Learned estimates of DFT results for materials that may not exist (not simulated directly)

When Sc2SnTe4 [R-3m] is calculated with ML-r2SCAN+rVV10, the modulus of elasticity in shear is 18 GPa.
We ran ML-r2SCAN meta-GGA on the (10-11) facet of Cu2I6Tc [R-3] and found that its surface energy per unit area is 0.1 J/m².
When the neutral Va_Cu defect in CuRbSe2 [P4/mbm] (Cu-rich conditions) is calculated with ML-r2SCAN meta-GGA, the energy of formation is 1.1 eV.
When monolayer WSe2 on Pt3Sn(111) is calculated with ML-r2SCAN+rVV10, the unrelaxed interfacial cleavage energy is 0.8 J/m².